These calculated values have been blurred a little, so none is exact

Formula & Space group & Case & Theory & Migration energy (E$_{m}$) for three-dimensional transport [eV] \\
\hline
LaAlO3 & R-3c & Ar migration by the interstitial mechanism, rhombohedral, charge 0 & approximate HSE & 0.27 \\